Machine-learning estimates, not calculations

When diffusion of interstitial N in polar orthorhombic hafnium oxide in Pca21, No. 29 (q=-3) is calculated with ML-predicted r2SCAN meta-GGA, the migration barrier is 1.32 eV.